Properties predicted by machine learning for known or invented materials

amorphous C52Si42N6 at 2.334 g/cm³ by ML-r²SCAN+rVV10 (remark: a learned potential made the glass) -> per-atom formation energy 0.32 eV per atom